Machine-learning estimates, not calculations

estimated r2SCAN predicts that the 0 state of Ru in interstitial configuration in Si2N2O (Cmc21) (orthorhombic) has a long-range migration barrier of 0.84 eV.
ML-predicted r2SCAN predicts that Co migration by the interstitial mechanism in ZnTe (F-43m) (zinc-blende, charge +2) has a migration barrier of 0.47 eV.